Properties predicted by machine learning (not calculations).

Q: What does ML-r²SCAN give for the interface between crystalline Ta₃CuN₄ and amorphous ZrO₂ (remark: a learned potential made the glass; this method failed a lab check)?
A: The effective work function is 4.20 eV.

Q: What does ML-r2SCAN+rVV10 give for C6H2N6O2 (Cmm2)?
A: The electron effective mass is 4.8 electron masses.

Task: estimate the ML-r²SCAN result for TiFe on a Si(111) substrate.
Answer: interface energy 0.56 J/m²

Q: What does ML-r2SCAN+D3 give for amorphous Ge-Te-Ga-Se (28 at.% Te, 20 at.% Ga and 14 at.% Se, balance Ge) (remark: a learned potential made the glass)?
A: The estimated gap without tail states is 1.28 eV.

Q: What does ML-r²SCAN give for amorphous Se-Sb-Ti (31 at.% Sb and 2 at.% Ti, balance Se) (remark: a learned potential made the glass)?
A: The static dielectric constant is 25.0.

Task: estimate the ML-r2SCAN+rVV10 result for the (001) surface plane of Rb₂CdBr₄ (rubidium cadmium bromide) (P2₁/c) (from the bulk band edges).
Answer: ionization energy 6.32 eV

Task: estimate the ML-r²SCAN result for the (112̄0) surface plane of NaTaO₃ (sodium tantalum oxide) (R3c).
Answer: surface energy 1.30 J/m²

Task: estimate the ML-r²SCAN result for CdCr on amorphous ZrO2 (remark: a learned potential made the glass).
Answer: unrelaxed work of separation 0.78 J/m²

Q: What does ML-r2SCAN+rVV10 give for Pm-3m VRh3(111) on P4/mmm FePt(101) (remark: this method failed a lab check)?
A: The work of separation is 4.91 J/m².

Q: What does ML-r2SCAN+rVV10 give for AsClZn₂ (I4̄2d)?
A: The formation energy is -0.61 eV per atom.

Task: estimate the ML-HSE result for a Ca dopant on a Ba site (Ca_{Ba}) in BaZnSnS₄ (barium zinc tin sulfide) (Ama2) (remark: further charges may be stable).
Answer: transition level above valence band (0/-1) 3.36 eV

Task: estimate the ML-r2SCAN+rVV10 result for Ag₃CuS₆Te₂ (Cc).
Answer: hole mass 1.31 m_e

Q: What does ML-r²SCAN give for the (100) surface of PbTiO3 (P21/c) (from the bulk band edges)?
A: The ionization energy is 5.20 eV.

Task: estimate the ML-r²SCAN result for Sr7Ru4O19 (C2/m).
Answer: formation energy -2.10 eV per atom

Q: What does ML-HSE06+D3 give for NaZnP2Se6 (R3)?
A: The formation energy is -0.39 eV per atom.

Q: What does ML-r2SCAN+rVV10 give for KTl₂LuCl₆ (potassium thallium lutetium chloride) (R3̄)?
A: The hole mass is 3.20 m_e.